At the ML model of a learned potential level, Sn–Se–S glass (22 at.% Sn, 66 at.% Se and 12 at.% S) shows a ρ_mass of 4.17 g/cc.
According to ML-HSE06 with spin–orbit coupling, the InGaAs (In content 93.75%)/InGaAs (In content 50%) interface, strained to InP (001) (remark: this method failed a lab check) has a CBM of In0.5Ga0.5As relative to In0.9375Ga0.0625As of 0.18 eV.
According to ML-r2SCAN, V2ZrSrO8 (C2/m, #12) has a total (electronic + ionic) dielectric constant of 14.8.
At the ML-r2SCAN+rVV10 level, CeNaKF6 (P312, #149) shows an effective mass of electrons of 48 mₑ.
According to ML-r2SCAN with HSE06 band edges, Y at the Zr position (Y_Zr) in ordered Hf0.875Zr0.125O2 (P1, #1) (growth conditions giving the lowest defect formation energy) (remark: further charges may be stable) has a defect formation energy E^f for a mid-gap Fermi level of -0.53 eV.
At the ML-r2SCAN, quasi-harmonic to first order level, Pd2LaSi (Cmcm, #63) shows a r²SCAN orientation-averaged coefficient of linear thermal expansion at 300 K of 12.1 ppm/K.
At the ML-r2SCAN level, Mo alloyed with I (T = 400 K) shows a Gibbs energy of GB segregation of -1.78 eV.
According to ML-r2SCAN, CoDySb(001) surface (Pnma, #62) has a vacuum work function of 3.08 eV.
According to ML-r2SCAN, the Nb3Cd/ZrO2 interface (remark: a learned potential made the glass) has a W_sep (unrelaxed) of 1.69 J m⁻².
According to ML-r2SCAN+U and HSE06, Au6Fe5Cr3Cs4O17 (Cm, #8) has an ion-clamped dielectric constant of 4.90.
According to ML-r2SCAN, W2GdTlO8 (C2/c, #15) has a formation enthalpy of -2.57 eV/atom.
According to ML-r2SCAN, the (Ta_Te + Te_Ta) defect complex in Ta2Te3 (P21/m, #11) (charge: 0) has a site-exchange energy for two neighboring atoms of 4.83 eV.